Machine-learning estimates, not calculations

Compound	Space group	Case	Method	Remark	Result
4H-SiC	-	chlorine–nitrogen defect pair (Cl_C–N_Si)	ML-estimated HSE06 hybrid DFT	shallow levels aren't counted	ε(0/-1) − Ev 2.99 eV
HfZrO4	Pc	Mg on Hf's site next to interstitial H, an ordered alloy	ML-estimated HSE06 hybrid DFT	-	Eb for (Mg_Hf-Hᵢ)[+2] formed from Mg_Hf[+1] + Hᵢ[+1] (positive means attraction) 0.37 eV
rhombohedral LaAlO₃	-	cadmium–silicon defect pair (Cd_La–Si_Al)	ML-predicted HSE06 hybrid DFT	-	Eb for neutral pair from neutral constituents (positive means attraction) 5.05 eV
gallium phosphide (GaP)	-	arsenic interstitial migration, q = +3	ML-r2SCAN meta-GGA	-	migration barrier 1.54 eV
zinc-blende GaAs	F-43m	Si on Ga's site next to interstitial Mn	ML-HSE06 hybrid DFT	-	Eb for (Si_Ga-Mnᵢ)[+1] formed from Si_Ga[+1] + Mnᵢ[0] (positive means attraction) 0.12 eV
indium phosphide (InP)	-	beryllium dopant on an indium site neighboring the vanadium interstitial	estimated HSE06 hybrid DFT	-	Eb for Fermi energy at the valence band edge (positive means attraction) 1.45 eV
hexagonal La₂O₃	-	cadmium–zirconium defect pair (Cd_La–Zr_La)	estimated HSE06 hybrid DFT	shallow levels aren't counted	Ec − ε(0/-2) 0.47 eV
magnesium oxide (MgO)	-	sodium interstitial migration, q = +1	ML-predicted HSE06 hybrid DFT	-	migration barrier 1.01 eV
zinc blende BN	-	germanium–lithium defect pair (Ge_B–Liᵢ)	surrogate HSE06 hybrid DFT	-	Eb for (Ge_B-Liᵢ)[0] formed from Ge_B[-1] + Liᵢ[+1] (positive means attraction) 2.56 eV
cadmium telluride (CdTe)	-	hydrogen–lithium defect pair (Hᵢ–Liᵢ)	surrogate HSE06 hybrid DFT	-	Eb for (Hᵢ-Liᵢ)[0] formed from Hᵢ[-1] + Liᵢ[+1] (positive means attraction) 0.71 eV
alpha-Al₂O₃	R3̄c, No. 167	beryllium–zinc defect pair (Be_Al–Zn_Al)	ML-estimated HSE06 hybrid DFT	shallow levels aren't counted	ε(+1/0) − Ev 0.76 eV
ferroelectric orthorhombic HfO₂	-	beryllium–yttrium defect pair (Be_Hf–Y_Hf)	estimated HSE06 hybrid DFT	-	Eb for neutral pair from neutral constituents (positive means attraction) 1.45 eV
monoclinic ZrO₂	-	fluorine–nitrogen defect pair (F_O–Nᵢ)	estimated HSE06 hybrid DFT	-	Eb for Fermi energy at mid-gap (positive means attraction) 0.51 eV
bixbyite In2O3	Ia-3	P on O's site next to a vacancy of In	ML-predicted HSE06 hybrid DFT	-	Eb for (P_O-V_In)[+2] formed from P_O[+2] + V_In[0] (positive means attraction) 6.57 eV
Si	-	aluminum–gold defect pair (Al_Si–Au_Si)	ML-HSE06 hybrid DFT	-	Eb for (Al_Si-Au_Si)[-1] formed from Al_Si[-1] + Au_Si[0] (positive means attraction) 0.71 eV
zinc oxide (ZnO)	-	arsenic–nitrogen defect pair (As_O–N_O)	surrogate HSE06 hybrid DFT	shallow levels aren't counted	ε(+3/+2) − Ev 0.35 eV
α-CaF₂	-	gallium–antimony defect pair (Ga_F–Sb_Ca)	ML-predicted HSE06 hybrid DFT	-	Eb for (Ga_F-Sb_Ca)[+1] formed from Ga_F[0] + Sb_Ca[+1] (positive means attraction) 1.76 eV
zinc blende SiGe	-	boron–nitrogen defect pair (B_Si–N_Si), an ordered alloy	ML-predicted HSE06 hybrid DFT	-	Eb for (B_Si-N_Si)[0] formed from B_Si[-1] + N_Si[+1] (positive means attraction) 0.3 eV
aluminum nitride (AlN)	-	oxygen–manganese defect pair (O_N–Mnᵢ)	ML-predicted HSE06 hybrid DFT	shallow levels aren't counted	ε(+2/+1) − Ev 2.38 eV
diamond (C)	-	nitrogen–fluorine defect pair (N_C–Fᵢ)	ML-estimated HSE06 hybrid DFT	-	Eb for (N_C-Fᵢ)[-1] formed from N_C[0] + Fᵢ[-1] (positive means attraction) 1.06 eV
Ge	-	fluorine interstitial neighboring the vanadium interstitial	ML-estimated HSE06 hybrid DFT	shallow levels aren't counted	ε(+1/0) − Ev 0.45 eV
gallium nitride (GaN)	-	carbon–hafnium defect pair (C_N–Hf_Ga)	ML-HSE06 hybrid DFT	shallow levels aren't counted	ε(+1/0) − Ev 0.32 eV
α-quartz SiO₂	P3₂21, No. 154	arsenic–tin defect pair (As_O–Sn_Si)	ML-HSE06 hybrid DFT	-	Eb for (As_O-Sn_Si)[+4] formed from As_O[+3] + Sn_Si[0] + h⁺ (positive means attraction) 3.1 eV
monoclinic gallium oxide (Ga₂O₃)	C2/m, No. 12	migration of the Ni_Ga–V_Ga pair, β-phase, q = +4	estimated HSE06 hybrid DFT	-	migration barrier 2.81 eV
Y2O3	Ia-3	As migration by the interstitial mechanism, bixbyite, charge +5	ML-predicted r2SCAN meta-GGA	-	migration barrier 2.17 eV
alpha-quartz GeO₂	-	zirconium–zirconium defect pair (Zr_Ge–Zr_Ge)	surrogate HSE06 hybrid DFT	-	Eb for Fermi energy at mid-gap (positive means attraction) -0.01 eV
CuAu-I ordered InGaAs₂	P4̄m2, No. 115	silver–sulfur defect pair (Ag_In–S_As), an ordered alloy	ML-predicted HSE06 hybrid DFT	-	Eb for neutral pair from neutral constituents (positive means attraction) 1.11 eV
β-Si₃N₄	-	calcium–vacancy defect pair (Ca_Si–V_Si)	ML-HSE06 hybrid DFT	-	Eb for neutral pair from neutral constituents (positive means attraction) 3.31 eV
Y3Al5O12	Ia-3d	W migration by the interstitial mechanism, garnet, charge +2	ML-predicted r2SCAN meta-GGA	-	migration barrier 1.34 eV
cubic BAs	F4̄3m, No. 216	cadmium–fluorine defect pair (Cd_B–Fᵢ)	ML-predicted HSE06 hybrid DFT	shallow levels aren't counted	ε(+1/0) − Ev 0.1 eV
cubic zinc sulfide (ZnS)	F4̄3m, No. 216	ruthenium interstitial migration, zinc-blende, q = 0	ML-estimated r2SCAN meta-GGA	-	migration barrier 1.01 eV
anatase TiO2	I41/amd	B on Ti's site next to Na on Ti's site	surrogate HSE06 hybrid DFT	-	Eb for (B_Ti-Na_Ti)[-2] formed from B_Ti[-1] + Na_Ti[-1] (positive means attraction) 1.04 eV